Surrogate-model predictions

| Crystal | Theory | Remark | Ideal work of separation (W_sep) [J m⁻²] |
|---|---|---|---|
| nickel germanide (001)/rhombohedral alumina (01-12) | ML-r2SCAN+rVV10 | this method failed a lab check: work of separation | 0.8 |
| copper (100)/scandium monogermanide (111) | ML-r2SCAN+rVV10 | - | 2.4 |
| Pd3Sn (111)/lanthanum rhodate (110) | ML-r2SCAN+rVV10 | this method failed a lab check: work of separation | 1.9 |
| indium monoselenide (0001) (P-6m2)/yttrium fluorosulfide (0001) | ML-r2SCAN+rVV10 | - | 0.3 |
| I4/mmm In(110) on R3m Ga3PO7(11-20) | ML-r2SCAN+rVV10 | this method failed a lab check: work of separation | 1.6 |
| V8N (110)/strontium fluoride (110) | ML-r2SCAN+rVV10 | this method failed a lab check: work of separation | 1.3 |
| P4/nmm TaMoN(001) on Fm-3m Au(100) | ML-r2SCAN+rVV10 | - | 1.9 |
| rubidium fluoride (100)/zirconium oxysulfide (110) | ML-r2SCAN+rVV10 | - | 0.6 |